1. cubic BaF2(111)/orthorhombic Si2CN4(100): ML-r2SCAN+rVV10 with HSE06 band edges VBO (BaF2 − Si2CN4) -2.85 eV
2. Na2HfO3 (sodium hafnate) in C2/c, No. 15, (0 1 0) slab: ML-r2SCAN ionization potential (IP) 4.68 eV
3. BiZr31O64 in I-4m2, No. 119: ML-r2SCAN predicted band gap 1.03 eV
4. Na2ScF5 in Cmcm, No. 63: ML-r2SCAN (remark: without LO-TO splitting) ω_max(Γ) 561 cm-1
5. GaAs in F-43m, interstitial Cl: an ML model of the study of a defect (r2SCAN+rVV10, against HSE06's band edges) (remark: further charges may be stable) defect formation energy at mid-gap under the most favorable growth conditions 3.33 eV
6. cubic BaF2(111)/hexagonal Ru(0001) junction: ML-r2SCAN+rVV10 (remark: this method failed a lab check) W_sep 0.82 J m⁻²
7. LaPaB4C2 in R-3m, No. 166: ML-r2SCAN E_f -0.53 eV per atom
8. Cs3AuCl in P21/m, neutral Cl vacancy, Cl-rich: ML-r2SCAN+rVV10 ΔEf 4.36 eV